Ca6AlNi12B4Pt [P1]; ML-DFT-r2SCAN; bulk modulus 109 GPa
SrY2PtO6 [P21/c]; ML-DFT-r2SCAN; bulk modulus 140 GPa
Ac12Mg3Si12Te10Pt17 [R-3m]; ML-DFT-r2SCAN; bulk modulus 89 GPa
Sr2TiSiO6 [Cmmm]; ML-r²SCAN+rVV10; bulk modulus 208 GPa